Machine-learning estimates, not calculations

baddeleyite-type HfO2, Li-Si pair (Li_i–Si_O); estimated HSE06 (remark: shallow levels aren't counted); (5+/7+) CTL above the VBM 1.77 eV